All results below come from a machine-learned surrogate that estimates what the named method would give; none is a calculation or measurement. Some random noise has been added.

[ML-HSE06] The pair binding energy (neutral pair from neutral constituents, > 0 is attractive) for a Bi-for-Si substitution complexed with C in an interstitial position in zincblende Si<sub>0.5</sub>Ge<sub>0.5</sub> (F-43m, alloy with ordered site occupancy) is about 0.9 eV.
We consider a vacancy with three Bi and one Zn on neighbouring lattice sites in Si, for which the ML-HSE06 total complex binding energy (summed formation energies of the neutral constituents minus that of the neutral cluster) is about 7.67 eV.
Result for the Li-Cl pair (Liᵢ–Clᵢ) in diamond-cubic germanium, ML-HSE06 level, Eb for neutral defects (isolated defects minus complex): 0.1 eV.
Modelling sulfur at the germanium position complexed with chromium at the germanium position in zincblende SiGe (compositionally ordered alloy) with ML-HSE06, one finds that the binding energy (positive if they attract) (between neutral defects) is 1.6 eV.
In this work, the binding energy of the complex (neutral pair from neutral constituents, isolated defects minus complex) for the Zr-Ta pair (Zr_Si–Ta_i) in zinc-blende SiGe (F-43m, modeled as an ordered alloy) at the ML-HSE06 level is 1.1 eV.
For reference, the ML-HSE06 binding energy of the complex for neutral defects (positive if bound) for Cr on Si's site next to Ti on Si's site in diamond cubic Si (Fd-3m) is about 1.33 eV.
At the ML-HSE06 level, the binding energy (positive if they attract) (between neutral defects) for the complex formed by a substitutional Mn impurity at the Si site and a Cu interstitial in zinc-blende Si0.5Ge0.5 (F-43m, No. 216, compositionally ordered alloy) is 2.1 eV.
The entry for the defect in Ge made by adding one vanadium atom in an interstitial position to a vacancy whose nearest neighbours include three N records the ML-HSE06 trap binding energy (last interstitial only, all species neutral, positive if trapped) as 3.6 eV.
With exchange and correlation described by ML-HSE06, the association energy (positive if bound) for neutral pair from neutral constituents for the Pt_Ge-Li_i complex in germanium is 1.4 eV.
The predicted incremental interstitial binding energy for a vacancy with one Te on neighbouring lattice sites in diamond cubic silicon with the F_i defect attached (remark: all defects neutral), using ML-HSE06, is about 2.9 eV.
In ML-HSE06, the trap binding energy (last interstitial only, all species neutral, positive if trapped) associated with a vacancy decorated with four Zn on adjacent substitutional sites in Si after capturing a single aluminum interstitial is 3.3 eV.
In the ML-HSE06 description of Si-site Sn next to a F interstitial defect in zinc-blende Si$_{0.5}$Ge$_{0.5}$ (#216, ordered alloy), the association energy (neutral pair from neutral constituents, > 0 is attractive) is 0.8 eV.
With ML-HSE06, the E_b for neutral defects (energy cost of separating the pair) for the Mn-Ru pair (Mn_i–Ru_i) in diamond cubic silicon (Fd-3m) is 0.9 eV.
When one palladium atom in an interstitial position trapped by the dopant-decorated vacancy Te2V in Si-I (remark: all defects neutral) is treated with ML-HSE06, the binding energy of the added interstitial is about 2.5 eV.
In this work, the binding energy (energy released on pairing) for neutral pair from neutral constituents for the Hf_Si–Zn_Ge complex in zinc blende Si0.5Ge0.5 (compositionally ordered alloy) at the ML-HSE06 level is 0.9 eV.
We report the ML-HSE06 sequential binding energy (energy with which the preformed neutral cluster holds one further neutral interstitial) for silicon containing one carbon atom in an interstitial position attached to a dopant-vacancy complex of composition TeV as 4.83 eV.
For reference, the ML-HSE06 pairing energy for neutral defects (positive = bound) for the In-Cu pair (In$_\text{Si}$–Cu$_\text{i}$) in zinc-blende Si$_{0.5}$Ge$_{0.5}$ (an ordered alloy) is 1.4 eV.
If ML-HSE06 is used for a monovacancy with one In substituted in its first shell in diamond cubic Si (Fd-3m) after capturing the hafnium interstitial, the resulting attachment energy (one extra neutral interstitial joining a neutral cluster, positive if bound) is 2.8 eV.
